Estimates, from a fitted model

The room-temperature ML-estimated volume per atom in CaAgIn2P3O12 is 13.1 Å^3.
The room-temperature ML-estimated highest optical phonon frequency in K0.95Ag0.05AlH2CS5 is 2400 cm-1.
The room-temperature ML-estimated fundamental band gap in Ce0.4Sm0.6O1.85 is 2.98 eV.
The room-temperature ML-estimated highest optical phonon frequency in Li8MnSeO8 is 740 cm-1.
The room-temperature ML-estimated fundamental band gap in In1.8Ga0.2HgTe4 is 1.33 eV.
The room-temperature ML-estimated fundamental band gap in KAsS2 is 2.39 eV.
The room-temperature ML-estimated highest optical phonon frequency in RbTaGe3S9 is 430 cm-1.
The room-temperature ML-estimated Debye temperature in LaPd2 (space group Fd-3m, cubic) is 217 kelvin.
The room-temperature ML-estimated refractive index in CaSb2F8 is 1.52.
The room-temperature ML-estimated formation enthalpy in SiAgTeN [P21/m, monoclinic] is -0.16 eV/atom.
The room-temperature ML-estimated elastic stiffness c_44 in Sr(HS)2 is 9.8 GPa.
The room-temperature ML-estimated total thermal conductivity in Gd6MgSn6Se22 is 1.29 W/(m K).